Estimates from a network trained on simulations.

Crystal	Space group	Theory	Remark	Result
junction between KNb$_{0.25}$Ta$_{0.75}$O$_3$ and LaY$_{0.25}$Al$_{0.75}$O$_3$, (001) orientation, at the in-plane lattice constant of La$_{0.5}$Y$_{0.5}$ScO$_3$	-	an ML model of a dielectric-dependent hybrid with spin–orbit coupling	this method failed a lab check	hole barrier from the first layer into the second 0.01 eV
Mg$_2$Sc$_{14}$Al$_{21}$Ir$_{29}$Rh$_9$	No. 164	ML-DFT (r2SCAN)	-	estimated band gap 0.00 eV